Surrogate-model predictions

formula  symmetry  system  theory  remark  result
HfZrO4  Pc  C on O's site next to Se on O's site, an ordered alloy  ML-predicted HSE06  -  equilibrium binding energy at the host's own trapped hole's level -3.37 eV
alpha-GaN  -  Li_i-N_i pair  ML-predicted HSE06  shallow levels aren't counted  ε(+1/0) − E_V 1.72 eV